Machine-learning estimates, not calculations

- GaN, Sb–Na complex (Sb_Ga–Na_i): estimated HSE binding energy (positive if they attract) (between neutral defects) -0.18 eV
- polar orthorhombic HfO2 [Pca2_1], Cr diffusing interstitially, 6+ charge state: ML-estimated HSE migration barrier 2.51 eV
- rutile GeO2, Sb–Zn complex (SbGe–ZnGe): ML-predicted HSE binding energy (positive if they attract) (Fermi level at the conduction band's bottom) 0.95 eV
- quartz (SiO2) [P3_221], Se–Si complex (Se_O–Si_i): ML-estimated HSE (remark: shallow levels aren't counted) transition level below conduction band (+1/0) 3.44 eV
- zinc-blende AlAs [F-43m], Cl on As's site next to Fe on Al's site: ML-HSE (remark: shallow levels aren't counted) transition level above valence band (+2/+1) 0.03 eV
- β-Ga2O3 [C2/m], Cu on Ga's site next to interstitial Ga: ML-predicted HSE (remark: shallow levels aren't counted) transition level above valence band (+3/+2) 0.24 eV
- 3C-SiC [F-43m], B–Ga complex (BSi–GaSi): estimated HSE (remark: shallow levels aren't counted) transition level above valence band (0/-1) 0.55 eV
- ZnO, N–F complex (N_O–F_i): ML-HSE binding energy (positive if they attract) (N_O(0) + F_i(0) → N_O–F_i(0)) 1.1 eV
- monoclinic ZrO2 [P21/c], vacancy of O next to a vacancy of Zr: estimated HSE binding energy (positive if they attract) (Fermi level at the host's own trapped hole's level) 1.03 eV
- GaP, Fe–Te complex (FeGa–TeP): ML-predicted HSE (remark: shallow levels aren't counted) transition level above valence band (+1/0) 0.36 eV
- alpha-Al2O3 [R-3c], Zn on Al's site next to interstitial Cr: ML-estimated HSE binding energy (positive if they attract) (between neutral defects) 5.13 eV
- h-BN, Ti–Zr complex (TiB–ZrB): ML-estimated HSE binding energy (positive if they attract) (Ti_B(0) + Zr_B(0) → Ti_B–Zr_B(0)) 1.37 eV
- wurtzite BeO [P6_3mc], Au diffusing interstitially, 1- charge state: ML-predicted r²SCAN migration barrier 0.95 eV
- GaAs, F–Lu complex (FAs–LuGa): ML-HSE binding energy (positive if they attract) (Fermi level at the valence band's top) 0.82 eV
- rutile SnO2, Be–In complex (BeSn–InSn): surrogate HSE binding energy (positive if they attract) (Fermi level at the valence band's top) 0.86 eV
- sinoite (Si2N2O), Na–vacancy complex (NaSi–VN): ML-HSE binding energy (positive if they attract) (Na_Si(-3) + v_N(0) → Na_Si–v_N(-3)) 1.95 eV
- diamond (C), Bi–P complex (BiC–PC): ML-predicted HSE binding energy (positive if they attract) (Bi_C(+1) + P_C(+1) → Bi_C–P_C(+2)) -2.95 eV
- MgO, Ga–Sc complex (GaMg–ScMg): ML-estimated HSE binding energy (positive if they attract) (Ga_Mg(-1) + Sc_Mg(+1) → Ga_Mg–Sc_Mg(0)) 0.68 eV
- AlN, Sb diffusing interstitially, 3+ charge state: ML-estimated r²SCAN migration barrier 1.87 eV
- ordered ferroelectric HfZrO4 [Pc], Cu diffusing interstitially, 1+ charge state: surrogate HSE migration barrier 1.29 eV
- Cu2O [Pn-3m], Lu–N complex (LuCu–NO): ML-predicted HSE binding energy (positive if they attract) (Lu_Cu(+2) + N_O(-1) → Lu_Cu–N_O(+1)) 1.49 eV
- InGaZnO4 [P2/m], K on Zn's site next to Mg on Zn's site, an ordered alloy: ML-predicted HSE (remark: shallow levels aren't counted) transition level above valence band (0/-1) 0.72 eV
- InP, Ca–Ga complex (CaIn–GaP): surrogate HSE (remark: shallow levels aren't counted) transition level below conduction band (+1/0) 0.96 eV
- ZrSiO4 [I4_1/amd], Te–Ti complex (TeO–TiZr): ML-estimated HSE (remark: shallow levels aren't counted) transition level above valence band (-1/-2) 5.87 eV